Estimates for ideal, clean interfaces

crystal & functional & remark & W$_{sep}$ [J/m2] \\
\hline
Pm-3m TmIn3(100) on P42/mnm MgSb2O6(100) & ML-estimated r²SCAN+rVV10 & this method failed a lab check: work of separation & 3.06 \\
Ti$_{4}$O$_{5}$(101) on top of GaP(111)A & ML-estimated r²SCAN+rVV10 & this method failed a lab check: work of separation & 2.67 \\
Im-3m Fe(111) on P6/mmm YGa2(11-20) & ML-estimated r²SCAN+rVV10 & - & 3.55 \\
Ce(001) on a Mg-terminated MgB$_{2}$(0001) substrate & ML-estimated r²SCAN+rVV10 & this method has passed no lab check, and failed one on pairs that react & 1.88 \\
Pt(111) on top of AlAs(111)A & ML-estimated r²SCAN+rVV10 & this method failed a lab check: work of separation & 2.41 \\
Zn$_{2}$PN$_{3}$(100) on top of PtF$_{4}$(010) & ML-estimated r²SCAN+rVV10 & - & 1.31 \\
P21/c MoO2(10-1) on I4/mmm TiAl3(101) & ML-estimated r²SCAN+rVV10 & - & 3.57 \\
LuS(100) on top of ZnSnP$_{2}$(100) & ML-estimated r²SCAN+rVV10 & this method failed a lab check: work of separation & 1.04 \\
Ni$_{3}$S$_{2}$(21$\bar{3}$1) on top of MoO$_{3}$(100) & ML-estimated r²SCAN+rVV10 & this method failed a lab check: work of separation & 0.25 \\
tetragonal YSi$_{2}$(101) on top of Na(110) & ML-estimated r²SCAN+rVV10 & - & 1.14 \\
Pm-3m HfIr3(100) on P4/nmm PaAs2(001) & ML-estimated r²SCAN+rVV10 & - & 4.88 \\
Ti$_{5}$Si$_{3}$(10$\bar{1}$1) on top of IrGe(101) & ML-estimated r²SCAN+rVV10 & - & 4.23 \\
Os(0001) on top of Cs$_{2}$PbCl$_{6}$(111) & ML-estimated r²SCAN+rVV10 & this method failed a lab check: work of separation & 1.56 \\
ScB$_{12}$(110) on top of cubic CdSe(110) & ML-estimated r²SCAN+rVV10 & this method failed a lab check: work of separation & 1.53 \\
Ti$_{3}$Ge(110) on top of Na$_{2}$Te(111) & ML-estimated r²SCAN+rVV10 & this method failed a lab check: work of separation & 0.72 \\
YbHg(100) on top of TaGe$_{2}$(10$\bar{1}$1) & ML-estimated r²SCAN+rVV10 & - & 2.77 \\
Cu(111) on top of V$_{3}$Ge(110) & ML-estimated r²SCAN+rVV10 & - & 3.97 \\
BeO(10$\bar{1}$0) on top of TlCl(100) & ML-estimated r²SCAN+rVV10 & - & 0.22 \\
Ti$_{3}$O(0001) on top of Au(110) & ML-estimated r²SCAN+rVV10 & - & 4.12 \\
Nb$_{3}$Te(110) on top of Ca$_{3}$GeO(121) & ML-estimated r²SCAN+rVV10 & this method failed a lab check: work of separation & 1.78 \\
PdHg(110) on top of SrTl(110) & ML-estimated r²SCAN+rVV10 & - & 1.68 \\
PtTe$_{2}$(0001) on top of BaWO$_{4}$(101) & ML-estimated r²SCAN+rVV10 & this method failed a lab check: work of separation & 0.28 \\
Ni$_{3}$Si(111) on top of LaSe(100) & ML-estimated r²SCAN+rVV10 & - & 2.24 \\
Ca(001) on a PbWO$_{4}$(101) substrate & ML-estimated r²SCAN+rVV10 & this method failed a lab check: a work of adhesion's change between two substrates & 1.19 \\
V$_{3}$B$_{2}$(100) on top of BiTaO$_{4}$(010) & ML-estimated r²SCAN+rVV10 & this method failed a lab check: work of separation & 2.26 \\
TaSi$_{2}$(10$\bar{1}$0) on top of PdHg(111) & ML-estimated r²SCAN+rVV10 & - & 3.07 \\
NbSe$_{2}$(0001) on top of LaOS(110) & ML-estimated r²SCAN+rVV10 & this method failed a lab check: work of separation & 0.63 \\
Cmcm ScGe(111) on I4/mcm Mo2B(101) & ML-estimated r²SCAN+rVV10 & - & 3.45 \\
monoclinic BiVO$_{4}$(010) on top of ScN(100) & ML-estimated r²SCAN+rVV10 & - & 1.08 \\
Fe$_{3}$Al(100) on top of BaS(100) & ML-estimated r²SCAN+rVV10 & this method failed a lab check: work of separation & 0.97 \\
Co$_{2}$Si(100) on top of PdCoO$_{2}$(0001) & ML-estimated r²SCAN+rVV10 & - & 4.73 \\
hexagonal ZnS(0001)A on top of Cs$_{2}$PbCl$_{6}$(111) & ML-estimated r²SCAN+rVV10 & - & 0.85 \\